At the ML-r2SCAN+U and HSE06 level, Si₂TiVO₆ in R3 shows a static dielectric constant of 10.1.
According to ML-r2SCAN+rVV10 and HSE06, cerium tetrabromide in Cmmm has a static dielectric constant of 9.6.
According to ML-r2SCAN+rVV10, Zn₃SeS₂ in Cc has a static dielectric constant of 8.9.
At the ML-r2SCAN+U and HSE06 level, LiCuMo₂O₆ in P1̄ shows a static dielectric constant of 14.9.
According to ML-r2SCAN and r2SCAN+rVV10, Al2TeSe2 in R-3m has a static dielectric constant of 14.4.
According to ML-r²SCAN, LiHoTe2 in R-3m has a static dielectric constant of 20.5.
According to ML-r2SCAN and r2SCAN+rVV10, Mg₉Te₆SeS₂ in Pm has a static dielectric constant of 7.3.
At the ML-r²SCAN level, MgCd₃O₄ in Pmn2₁ shows a static dielectric constant of 9.3.
According to ML-r²SCAN, Th₉Sn₅Pt₆O₄₀ in P1 has a static dielectric constant of 17.8.
According to ML-r2SCAN+U and PBEsol+U, Ti₅Sb₂O₁₂ in Fmm2 has a static dielectric constant of 27.1.
According to ML-r²SCAN, OsGeTe in I4/mmm has a static dielectric constant of 32.2.
At the ML-PBEsol+U level, Er₂Ru₂S₇ in Fd3̄m shows a static dielectric constant of 24.2.
At the ML-r²SCAN level, Na2AgAs3Se3O3 in P-1 shows a static dielectric constant of 11.9.
According to ML-r²SCAN, KCaAs₃O₉ in P6̄c2 has a static dielectric constant of 6.46.
According to ML-r2SCAN and HSE06, Cu3Y2(PO4)4 in P21/c has a static dielectric constant of 8.4.
At the ML-r²SCAN level, Li2HgSnTe4 in Pc shows a static dielectric constant of 11.0.